None of the values below was calculated or measured; each is a machine-learned estimate of what the named method would yield. Some random noise has been added.

Estimated HSE06 incremental interstitial binding energy for a vacancy decorated with two Al on adjacent substitutional sites in silicon after capturing a single vanadium interstitial (remark: all defects neutral): 2.43 eV.
Estimated HSE06 puts the pairing energy (isolated neutral defects minus neutral pair, positive if bound) for one Se atom in place of a host Ge atom immediately neighbouring one Sc atom in an interstitial position in SiGe at about 1.05 eV.
The value we adopt for the estimated r2SCAN dopant segregation energy (best interface site relative to the semiconductor interior, negative if the interface is preferred) of the H_i defect at an interface site in the Pd (fcc)/Si(110) stack (remark: an idealized interface) is -0.6 eV.
The entry for the 1NN complex of a single Cu interstitial with the N interstitial in In0.5Ga0.5As, with In and Ga in alternate (001) planes (the real alloy is mostly random) records the estimated HSE06 pair dissociation energy (energy needed to split the neutral pair into isolated neutral defects) as about 1.5 eV.
Estimated relaxed separation work for the Pb(111)/AlPO4(10-12) (berlinite structure) interface after the addition of Cl at a coverage of 1.31 ML (remark: not checked against measurements) (estimated r2SCAN): about 0.2 J/m².
